Surrogate-model predictions

Calculations on a Pa-3 CoS2(100)/Fd-3m Ge(110) junction with ML-predicted r2SCAN+rVV10 (remark: this method failed a lab check: work of separation) yield a work of separation of 1 J/m².
Calculations on a Fm-3m VH2(111)/Cmcm Ca3VN3(010) junction with ML-predicted r2SCAN+rVV10 (remark: this method failed a lab check: work of separation) yield a work of separation of 1 J/m².
With ML-predicted r2SCAN+rVV10, we obtain for a P4/mmm TaRu(110)/P63/mmc Ru(10-10) junction a work of separation of 5.8 J/m².
Calculations on the TiAl(101)–NbO(110) interface with ML-predicted r2SCAN+rVV10 (remark: this method has passed no lab check, and failed one on pairs that react) yield a work of separation of 3.2 J/m².
Calculations on Nb(110) on PbWO4(101) (scheelite structure) with ML-predicted r2SCAN+rVV10 (remark: this method failed a lab check: a work of adhesion's change between two substrates) yield a work of separation of 1.1 J/m².
With ML-predicted r2SCAN+rVV10, we obtain for a Pm-3m TbZn(100)/Pm-3m Ti3AlC(111) junction a work of separation of 3.3 J/m².
With ML-predicted r2SCAN+rVV10, we obtain for the RuAl(110)–B-terminated Ta2B(001) interface (remark: this method has passed no lab check, and failed one on pairs that react) a work of separation of 4.7 J/m².
With ML-predicted r2SCAN+rVV10, we obtain for a P-6m2 MoP(10-10)/P213 ZrOS(100) junction (remark: this method failed a lab check: work of separation) a work of separation of 1.3 J/m².
Calculations on a P63/mmc MnAs(10-10)/Pm-3n V3Sb(100) junction with ML-predicted r2SCAN+rVV10 yield a work of separation of 2.7 J/m².
Calculations on a P63/mmc MoSe2(0001)/R-3 CaSnF6(01-12) junction with ML-predicted r2SCAN+rVV10 yield a work of separation of 0.1 J/m².
Calculations on a Fd-3m MgCu2(110)/Fm-3m ZrN(100) junction with ML-predicted r2SCAN+rVV10 yield a work of separation of 2.2 J/m².
With ML-predicted r2SCAN+rVV10, we obtain for the Ce(111)–RuO2(101) interface (remark: this method has passed no lab check, and failed one on pairs that react) a work of separation of 5.3 J/m².
With ML-predicted r2SCAN+rVV10, we obtain for Cmcm BaPd(010) on C2/c LuNbO4(110) (remark: this method failed a lab check: work of separation) a work of separation of 1.1 J/m².
With ML-predicted r2SCAN+rVV10, we obtain for the Au(111)–MoB2(01−12) interface (remark: this method has passed no lab check, and failed one on pairs that react) a work of separation of 2.8 J/m².
With ML-predicted r2SCAN+rVV10, we obtain for an I4/mmm MoSi2(110)/P63/mmc ZrNi3(0001) junction a work of separation of 4.3 J/m².
Calculations on an I-42m Ag2BaGeS4(001)/P4/nmm LiOH(001) junction with ML-predicted r2SCAN+rVV10 yield a work of separation of 0.3 J/m².